According to ML-DFT-r2SCAN, the (110) surface of LiCa9Fe2Ge4N3 (Cmcm) has a γ$_{surf}$ of 0.91 J m-2. At the ML-HSE06 with spin–orbit coupling level, In0.125Al0.875As/Ge on GaAs(001) (remark: this method failed a lab check) shows a ΔE$_{c}$ (second layer relative to the first layer) of -0.07 eV. At the ML-DFT-PBEsol level, ZrGa$_{5}$ (P6/mmm, No. 191) shows a formation energy per atom of -0.21 eV per atom. According to ML-DFT-r2SCAN, La4Pt3Al (Pmm2) has a modulus of elasticity in shear of 17.9 GPa. According to ML-DFT-r2SCAN, amorphous Si45Fe29Zn26 oxide (remark: a learned potential made the glass) has a static dielectric constant of 7.8. According to ML-r2SCAN+U and HSE06, NaCdPO$_{4}$ (sodium cadmium orthophosphate) (Pnma, No. 62) has an optical permittivity ε$_{opt}$ of 2.71. At the ML-DFT-r2SCAN level, Bi$_{6}$ScP$_{3}$O$_{18}$ (Cc, No. 9) shows a bulk modulus K of 74 GPa. At the ML-DFT-r2SCAN level, PbInO(AsO$_{4}$) (C2/c, No. 15) shows an effective mass of a hole (m*$_{h}$) of 2.34 m_0. At the ML-r2SCAN+rVV10 level, rhombohedral KHoS$_{2}$(10$\bar{1}$4) with a tetragonal LaOCl(001) overlayer (remark: this method failed a lab check) shows a work of separation (WoS) of 0.50 J m-2. According to ML-r2SCAN+rVV10, orthorhombic InBr(010) with a hexagonal BN(0001) overlayer (remark: this method failed a lab check) has a work of separation (WoS) of 0.30 J m-2. At the ML-DFT-r2SCAN level, CsGdMnSe$_{3}$ (Cmcm, No. 63) shows an effective mass of a hole (m*$_{h}$) of 3.17 m_0. According to ML-DFT-r2SCAN, Cs$_{2}$SrH$_{4}$ (I4/mmm, No. 139) has a static dielectric constant κ of 9.0.